Estimates, from a fitted model

Columns: ML-estimated high-frequency relative permittivity; ML-estimated thermal conductivity k [W/(m K)]; ML-estimated bulk modulus [GPa]; ML-estimated hardness [GPa]
CuO3 = 6.4 8.4 30 3.96
Zn₂Si = 15.8 8.5 77 6.0
Zn2CuIr3O2F14 = 3.27 2.16 67 5.2
FeZnSi2As4 = 13.0 6.8 76 6.6
Al₀.₆₄In₀.₁₃Ga₀.₂₃P₀.₀₆N₀.₉₄ = 4.77 10.9 180 14.1
Tb5Ta3Se12S3 = 9.7 1.39 47 2.19
Ir₁.₇Sb₀.₃S₃ = 14.0 6.4 140 7.8
Zn₄P₆N₁₂Se = 4.17 10.6 160 12.6
Rb3Cr15InAgS26 = 8.3 1.59 67 4.30
GeP₂S₆ (R3, No. 146) = 5.4 2.49 16 1.51
Ba₂AsBiSe₅ = 9.8 0.486 37 1.32
Ir₂CuNaF₉ = 2.86 2.07 54 3.81
W₂Pd₆GaRb₅S₁₆ = 5.6 1.22 21 1.56
Sc₂HgS₄ (Fd3̄m, No. 227) = 6.8 2.07 80 2.68
Si₀.₇Ge₀.₃S₂ = 4.82 3.60 24 2.99
HfSe0.1S1.9 = 7.1 5.3 39 2.70
MgGeP₂ (I4̄2d, No. 122) = 8.2 21.3 71 8.0
Fe₀.₀₃Co₀.₉₇O = 5.3 9.0 180 5.7
Ti₄SO₇ = 6.5 3.26 170 7.4
Pd₂N₃F₁₇ = 2.35 1.38 11 1.13
Nd₀.₀₈La₀.₉₂Cl₃ = 3.46 1.11 38 1.04
Lu₀.₉₅Yb₀.₀₅F₃ (Pnma, No. 62) = 2.38 3.24 100 3.27
I₈OSbV = 6.3 0.402 10 0.96